# Surrogate-model predictions for known or invented materials (not simulated directly)

| formula | symmetry | functional | hole mass [m_e] |
|---|---|---|---|
| C10H18Mn2N4O10 | P-1, no. 2 | ML-r2SCAN+rVV10 | 17.4 |
| Mg2TeO4 | C2/c, no. 15 | ML-r2SCAN+rVV10 | 1.81 |
| Ca6CoVN6 (calcium cobalt vanadium nitride) | R3, no. 146 | ML-r2SCAN meta-GGA | 9.4 |
| WBrCl3 | P-1, no. 2 | ML-r2SCAN+U+rVV10 | 5.9 |
| Ba3In2As4 | C2/c | ML-r2SCAN+rVV10 | 0.39 |
| K5BAsBr3O5 | P4/mmm, no. 123 | ML-r2SCAN+rVV10 | 4.3 |
| CrV3O6 (chromium vanadium oxide) | Ia-3, no. 206 | ML-r2SCAN+U | 4.7 |
| Cs2Li2TiTe4 | C222 | ML-r2SCAN+rVV10 | 0.84 |
| LaCrF7 (lanthanum chromium fluoride) | P2_1/c, no. 14 | ML-r2SCAN+U | 20.3 |
| SrSc2(P2O7)2 | P-1, no. 2 | ML-r2SCAN meta-GGA | 7.6 |
| BaSbO3 | C2/m, no. 12 | ML-r2SCAN meta-GGA | 0.66 |
| MnTiVO4 (manganese titanium vanadium oxide) | P4_122, no. 91 | ML-r2SCAN+U | 8.4 |
| NaLiZnS2 | Pmc21 | ML-r2SCAN meta-GGA | 1.25 |
| K2GeCl6 | Fm-3m | ML-r2SCAN+rVV10 | 1.78 |
| K2Na3Sc2V3Cl20 | C2/c, no. 15 | ML-r2SCAN+U | 19.4 |
| BeFeCuO4 (beryllium iron copper oxide) | C2/m, no. 12 | ML-r2SCAN+U | 1.74 |